Predictions of a model fitted to DFT for real and hypothetical materials.

amorphous Al85La9In6 oxide by ML-r²SCAN with HSE06's shift (remark: a learned potential made the glass; this method failed a lab check) -> predicted Tauc-plot optical bandgap 5.42 eV
amorphous Si27.5Ca6.5Mg2.2O63.8 by ML-r²SCAN with HSE06's shift (remark: a learned potential made the glass; this method failed a lab check) -> predicted Tauc-plot optical bandgap 6.78 eV